# Learned estimates of DFT results for materials that may not exist

[ML-DFT-r2SCAN] amorphous Co-Fe-B (39 at.% Fe and 19 at.% B, balance Co) (remark: a learned potential made the glass): mass per unit volume = 7.9 g cm⁻³
[ML-r2SCAN+U] MgNb3Co4F24 [P42/mnm]: modulus of rigidity = 28 GPa
[ML-DFT-r2SCAN] amorphous silicon lanthanum oxide (Si0.77La0.23O1.885) (remark: a learned potential made the glass): per-atom formation energy = -3.1 eV per atom
[ML-DFT-r2SCAN] Zn12W11TeO48 [C2, No. 5]: electron band mass = 3 mₑ
[ML-r2SCAN+rVV10] RbPaOBr4 [C2/m, No. 12]: electron band mass = 35 mₑ
[ML-r2SCAN+rVV10 with HSE06 band edges] Rh (001)/Li2SiO3 (100): n-type barrier height = 3.4 eV
[ML-DFT-r2SCAN] amorphous Si74Ta21Ti5 oxide (remark: a learned potential made the glass): estimated band gap including tail states = 4.0 eV
[ML-r2SCAN+rVV10] Nb3Te4 (10-10)/Li2ZrF6 (10-10) junction (remark: this method failed a lab check): ideal work of separation = 0.5 J/m2
[ML-r2SCAN+U] MnCrF7 [R3m]: estimated energy band gap = 0.9 eV
[ML-r2SCAN+rVV10 with HSE06 band edges] Fm-3m Au(110) on P21/m PbTi3O7(100), fit 2 (remark: this method failed a lab check): n-type barrier height = 1.3 eV
[ML-DFT-r2SCAN] (110)-oriented BeZnSi2P4 surface [I-42m, No. 121]: surface formation energy = 1.1 J/m2
[ML-HSE06+SOC] InAlSb (31.25% In)/InGaSb (50% In) heterostructure on a (001) GaSb substrate (remark: this method failed a lab check): valence band offset (In0.3125Al0.6875Sb relative to In0.5Ga0.5Sb) = -0.3 eV